Surrogate-model predictions for possibly hypothetical materials

When F-43m CdS(111)A on Fd-3m MgSc2S4(100) is calculated with ML-r2SCAN+rVV10 with HSE06 band edges, the ΔE<sub>v</sub> (film relative to the substrate) is 0.3 eV. When a TiS<sub>3</sub> (001)/SnWO<sub>4</sub> (010) heterostructure is calculated with ML-r2SCAN+rVV10 with HSE06 band edges, the ΔE<sub>v</sub> (film relative to the substrate) is -0.2 eV. When a cubic CdSe (100)/CdSnAs<sub>2</sub> (100) heterostructure, coincidence cell 3 is calculated with ML-r2SCAN+rVV10 with HSE06 band edges, the ΔE<sub>v</sub> (film relative to the substrate) is -0.8 eV. We ran ML-r2SCAN+rVV10 with HSE06 band edges on a SrIn<sub>2</sub>O<sub>4</sub> (100)/BeAl<sub>2</sub>O<sub>4</sub> (100) heterostructure and found that its ΔE<sub>v</sub> (film relative to the substrate) is 0.1 eV. When an AlSb (111)A/YOF (0001) heterostructure is calculated with ML-r2SCAN+rVV10 with HSE06 band edges, the ΔE<sub>v</sub> (film relative to the substrate) is 4.4 eV. When a K<sub>3</sub>As (0001)/CuBS<sub>2</sub> (103) heterostructure is calculated with ML-r2SCAN+rVV10 with HSE06 band edges, the ΔE<sub>v</sub> (film relative to the substrate) is 1.4 eV. We ran ML-r2SCAN+rVV10 with HSE06 band edges on a BeSe (110)/ScPtSb (110) heterostructure and found that its ΔE<sub>v</sub> (film relative to the substrate) is -2.0 eV. We ran ML-r2SCAN+rVV10 with HSE06 band edges on P63/mmc MoSe2(0001) on I41/a CaZnF4(001) and found that its ΔE<sub>v</sub> (film relative to the substrate) is 4.9 eV. When a GaS (0001)/orthorhombic BiVO<sub>4</sub> (010) heterostructure is calculated with ML-r2SCAN+rVV10 with HSE06 band edges, the ΔE<sub>v</sub> (film relative to the substrate) is 1.9 eV. We ran ML-r2SCAN+rVV10 with HSE06 band edges on a rhombohedral LaAlO<sub>3</sub> (11-20)/CeO<sub>2</sub> (110) heterostructure and found that its ΔE<sub>v</sub> (film relative to the substrate) is 0.3 eV. We ran ML-r2SCAN+rVV10 with HSE06 band edges on a CrCl<sub>3</sub> (0001)/ZnCr<sub>2</sub>O<sub>4</sub> (111) heterostructure and found that its ΔE<sub>v</sub> (film relative to the substrate) is -1.6 eV. We ran ML-r2SCAN+rVV10 with HSE06 band edges on a BiOCl (001)/Sr<sub>3</sub>Ti<sub>2</sub>O<sub>7</sub> (001) heterostructure and found that its ΔE<sub>v</sub> (film relative to the substrate) is -2.9 eV. When an AlN (10-10)/hexagonal MoTe<sub>2</sub> (0001) heterostructure is calculated with ML-r2SCAN+rVV10 with HSE06 band edges, the ΔE<sub>v</sub> (film relative to the substrate) is -1.5 eV. We ran ML-r2SCAN+rVV10 with HSE06 band edges on P63mc ZnO(10-10) on R-3m BaSiF6(10-10) and found that its ΔE<sub>v</sub> (film relative to the substrate) is 3.7 eV. When an AlP (111)A/ZrSe<sub>3</sub> (001) heterostructure is calculated with ML-r2SCAN+rVV10 with HSE06 band edges, the ΔE<sub>v</sub> (film relative to the substrate) is -0.1 eV. When a Bi<sub>2</sub>O<sub>3</sub> (010)/ScPO<sub>4</sub> (110) heterostructure is calculated with ML-r2SCAN+rVV10 with HSE06 band edges, the ΔE<sub>v</sub> (film relative to the substrate) is 2.0 eV. We ran ML-r2SCAN+rVV10 with HSE06 band edges on R-3m Ba3P2O8(0001) on I4/mmm Ba4Sb2O(101) and found that its ΔE<sub>v</sub> (film relative to the substrate) is -4.0 eV. When Pnma NdBO3(101) on I41/amd NbBO4(110) is calculated with ML-r2SCAN+rVV10 with HSE06 band edges (remark: 4f levels left out), the ΔE<sub>v</sub> (film relative to the substrate) is 1.5 eV. We ran ML-r2SCAN+rVV10 with HSE06 band edges on P4/nmm PrSF(001) on C2221 BaNb2O6(010) (remark: 4f levels left out) and found that its ΔE<sub>v</sub> (film relative to the substrate) is 1.7 eV. We ran ML-r2SCAN+rVV10 with HSE06 band edges on R-3c InF3(01-12) on P-3m1 Cs2PtC2(10-10) and found that its ΔE<sub>v</sub> (film relative to the substrate) is -6.2 eV. When P21/m HfSe3(001) on I-42d CuInSe2(103) is calculated with ML-r2SCAN+rVV10 with HSE06 band edges, the ΔE<sub>v</sub> (film relative to the substrate) is -0.2 eV. We ran ML-r2SCAN+rVV10 with HSE06 band edges on P42/mnm FeF2(101) on P63mc ZnO(0001)B, fit 2 and found that its ΔE<sub>v</sub> (film relative to the substrate) is 1.3 eV. When F-43m CdSe(110) on Pm-3m KZnF3(110) is calculated with ML-r2SCAN+rVV10 with HSE06 band edges, the ΔE<sub>v</sub> (film relative to the substrate) is 2.8 eV. When a cubic CdS (110)/Ge (111) heterostructure is calculated with ML-r2SCAN+rVV10 with HSE06 band edges, the ΔE<sub>v</sub> (film relative to the substrate) is -1.9 eV.